Machine-learning estimates, not calculations

formula & theory & remark & result \\
\hline
Nb5Te4(100)/PdS(110) junction & ML-predicted r²SCAN+rVV10 & this method failed a lab check: work of separation & interface separation energy 0.8 J/m² \\
LaTe(100)/La10Si8O3(10-10) junction & ML-predicted r²SCAN+rVV10 & - & interface separation energy 1.3 J/m² \\
P-6m2 NbN(10-10) on F-43m ThNiSn(100) & ML-predicted r²SCAN+rVV10 & this method failed a lab check: work of separation & interface separation energy 2.3 J/m² \\
Ni(001) on an Y2Si2O7(110) substrate & ML-predicted r²SCAN+rVV10 & this method failed a lab check: a work of adhesion's change between two substrates & work of interfacial separation per unit area 1.4 J/m² \\
Nb(111)/BaI2(001) junction & ML-predicted r²SCAN+rVV10 & this method failed a lab check: work of separation & interface separation energy 0.9 J/m² \\
Pm-3m LiTl(110) on Im-3m Li(100) & ML-predicted r²SCAN+rVV10 & - & interface separation energy 1 J/m² \\
HfSiO4(101)/tetragonal ZrO2(100) junction & ML-predicted r²SCAN+rVV10 & - & interface separation energy 2.3 J/m² \\
Co2MnSn(100)/TiO(20-1) junction & ML-predicted r²SCAN+rVV10 & - & interface separation energy 4 J/m² \\
TaN(10-10) (P-62m)/PdSi(011) junction & ML-predicted r²SCAN+rVV10 & - & interface separation energy 3 J/m² \\
Nb3Te4(10-10)/MgSc2S4(100) junction & ML-predicted r²SCAN+rVV10 & this method failed a lab check: work of separation & interface separation energy 0.9 J/m² \\
Sb2Te(0001)/Ga(100) junction & ML-predicted r²SCAN+rVV10 & - & interface separation energy 0.7 J/m² \\
Al(111)/Ti2InN(0001) junction & ML-predicted r²SCAN+rVV10 & - & interface separation energy 3.7 J/m² \\